Neural-network predictions for materials that may not exist (not first-principles results)

ML-r2SCAN run on crystalline PdPt on amorphous ZrO2 (remark: a learned potential made the glass) finished: unrelaxed work of separation = 1.2 J/m²
ML-r2SCAN run on a-HfO2 with a TlCo overlayer (remark: a learned potential made the glass) finished: unrelaxed work of separation = 0.3 J/m²